Surrogate-model predictions for real and hypothetical materials (not calculations):

Cu(111)–TaC(110) interface / ML-r2SCAN+rVV10 (remark: this method failed a lab check) / W_sep: 3.68 J m⁻²
La2Ni2Ag3 (space group C2/m) / ML-r2SCAN / Drude plasma frequency: 3.36 eV
Ca2O4Si (space group Pnma), Li atom occupying a Ca lattice site (Li_Ca) / ML-HSE06 (remark: further charges may be stable) / charge-state transition level (0/-1) referenced to the VBM: 0.92 eV
a-BSiON (30.1 at.% B, 11.1 at.% Si, 41.1 at.% O and 17.6 at.% N) / ML-r2SCAN with HSE06's shift (remark: a learned potential made the glass; this method failed a lab check) / estimated Tauc optical gap: 5.35 eV
Ag2CsHoLiTe4 (space group R-3c) / ML-HSE06 (remark: 4f levels left out) / estimated electronic band gap: 0.00 eV
C3Nb2O19SiZr3 (space group P2_1/m) / ML-r2SCAN+rVV10 / E_form: -2.69 eV atom⁻¹
carbon in aluminum at 900 K / ML-r2SCAN / segregation free energy at grain boundaries (ΔF_seg): -0.45 eV
junction between InGaAs (In fraction 0.5) and In0.3125Al0.6875As0.75P0.25 on a (001) In0.875Al0.125As substrate / ML-HSE06 with spin–orbit coupling (remark: this method failed a lab check) / VBM of In0.5Ga0.5As relative to In0.3125Al0.6875As0.75P0.25: 0.31 eV
junction between KTa0.25Nb0.75O3 and Sr0.5Pb0.5HfO3 on a (001) Sr0.5Ca0.5HfO3 substrate / an ML model of a dielectric-dependent hybrid with spin–orbit coupling (remark: this method failed a lab check) / VBM of KTa0.25Nb0.75O3 relative to Sr0.5Pb0.5HfO3: -0.71 eV
GaHfSe8V3 (space group R3m) / ML-r2SCAN / bulk modulus: 60 GPa
CaI2(0001) grown on SrCN2(11-20) / ML-r2SCAN+rVV10 (remark: this method failed a lab check) / W_sep: 0.22 J m⁻²
BaCu3Zn (space group P21/m) / ML-r2SCAN / Drude plasma frequency: 3.85 eV